MoSe2 (0001) on CaP (10-10) was studied in ML-r2SCAN+rVV10 with HSE06 band edges, where its valence offset (film less substrate) equals -0.7 eV.
Within ML-r2SCAN+rVV10 with HSE06 band edges, trigonal GeO2 (10-10) on DyCl3 (010), coincidence cell 2 (remark: 4f levels left out) is found to have a valence offset (film less substrate) of -1.3 eV.
GaF3 (01-12) on GaP (110) was studied in ML-r2SCAN+rVV10 with HSE06 band edges, where its valence offset (film less substrate) equals -5.8 eV.
Within ML-r2SCAN+rVV10 with HSE06 band edges, Rb2Te (110) on Ge (100) is found to have a valence offset (film less substrate) of -1.8 eV.
Within ML-r2SCAN+rVV10 with HSE06 band edges, hexagonal BN (0001) on SrCO3 (001) is found to have a valence offset (film less substrate) of -0.7 eV.
Within ML-r2SCAN+rVV10 with HSE06 band edges, CaSO4 (001) on Ga2AsP (100) [zincblende (110)] is found to have a valence offset (film less substrate) of -3.6 eV.
F-43m ZnSe(110) on P63/mmc K3Bi(0001) was studied in ML-r2SCAN+rVV10 with HSE06 band edges, where its valence offset (film less substrate) equals -2.3 eV.
CaH2 (001) on GdAlO3 (001) was studied in ML-r2SCAN+rVV10 with HSE06 band edges (remark: 4f levels left out), where its valence offset (film less substrate) equals 1.3 eV.
R-3m Sr3V2O8(0001) on P21/c Mg3P2O8(011) was studied in ML-r2SCAN+rVV10 with HSE06 band edges, where its valence offset (film less substrate) equals 1.3 eV.
SmSF (001) on AlGaN2 (100) [wurtzite (11-20)] was studied in ML-r2SCAN+rVV10 with HSE06 band edges (remark: 4f levels left out), where its valence offset (film less substrate) equals 0.3 eV.
Pnnm FeSe2(010) on F-43m InP(110), fit 2 was studied in ML-r2SCAN+rVV10 with HSE06 band edges, where its valence offset (film less substrate) equals 0.4 eV.
InGaP2 (100) [zincblende (110)] on PtO2 (010) was studied in ML-r2SCAN+rVV10 with HSE06 band edges, where its valence offset (film less substrate) equals 0.6 eV.